Task: estimate the ML-r2SCAN shifted to the HSE06 gap result for Ba₂NH in Fd-3m.
Answer: photon energy hν at the 10 per micron onset of direct absorption 2.61 eV

Task: estimate the ML-r2SCAN+U and HSE06 result for MnBa₄F₁₀ in I4/m.
Answer: lattice contribution to the static dielectric constant 7.8

Q: What does ML-r2SCAN+rVV10 and r2SCAN give for Sn₂Ga₃Tl₂Se₅S in C2?
A: The polaron mass for holes is 1.16 mₑ.

Task: estimate the ML-r²SCAN result for Ru₄NbSrBa₄O₁₅ in P6₃/mmc.
Answer: Fermi-level spin polarization magnitude 64.5 %